Machine-learning estimates, not calculations

Within ML-estimated r²SCAN+rVV10, a cubic Nb3Ge (110)/bcc Ta (110) stack is found to have a work of separation of 4.29 J/m^2.

P63/mmc Ti3SiC2(0001) on P63/mmc Ru(10-10) was studied in ML-estimated r²SCAN+rVV10, where its work of separation equals 5.61 J/m^2.

Within ML-estimated r²SCAN+rVV10, a hexagonal NbN (10-10)/cubic CoSi2 (111) stack is found to have a work of separation of 1.94 J/m^2.

Within ML-estimated r²SCAN+rVV10, an orthorhombic FeSe2 (010)/orthorhombic LaYO3 (001) stack is found to have a work of separation of 0.87 J/m^2.

Within ML-estimated r²SCAN+rVV10, a hexagonal Sm (0001)/tetragonal MgF2 (100) stack (remark: this method failed a lab check: work of separation) is found to have a work of separation of 0.73 J/m^2.

Ca(111) on LaScO3(001) (orthorhombic perovskite structure) was studied in ML-estimated r²SCAN+rVV10 (remark: this method failed a lab check: a work of adhesion's change between two substrates), where its work of separation equals 1.16 J/m^2.

P63/mmc Na3P(10-10) on Pnna SnWO4(010) was studied in ML-estimated r²SCAN+rVV10, where its work of separation equals 1.05 J/m^2.

an orthorhombic SiSe2 (010)/cubic InAs (100) stack was studied in ML-estimated r²SCAN+rVV10, where its work of separation equals 0.38 J/m^2.

Within ML-estimated r²SCAN+rVV10, a β-Mo2N (001)/hexagonal PtSn (10-11) stack is found to have a work of separation of 2.81 J/m^2.

Within ML-estimated r²SCAN+rVV10, a β-Ta2N (0001)/hexagonal SrPd5 (11-21) stack is found to have a work of separation of 4.53 J/m^2.

Within ML-estimated r²SCAN+rVV10, a hexagonal Hf2S (0001)/hexagonal Hf5Si3 (0001) stack is found to have a work of separation of 3.64 J/m^2.

a hexagonal Zr5Si3 (10-10)/tetragonal SrTiN2 (001) stack was studied in ML-estimated r²SCAN+rVV10 (remark: this method failed a lab check: work of separation), where its work of separation equals 1.84 J/m^2.

Within ML-estimated r²SCAN+rVV10, a tetragonal Ta2B (001)/monoclinic CuAl (001) stack is found to have a work of separation of 3.91 J/m^2.

Within ML-estimated r²SCAN+rVV10, Pm-3m ScPt3(111) on R-3m Y2C(0001) is found to have a work of separation of 3.69 J/m^2.

a monoclinic Pt3Si (10-1)/hexagonal Ru (10-10) stack was studied in ML-estimated r²SCAN+rVV10, where its work of separation equals 4.17 J/m^2.

Within ML-estimated r²SCAN+rVV10, P21/c Co2Al9(001) on P63/mmc La(0001) is found to have a work of separation of 2.54 J/m^2.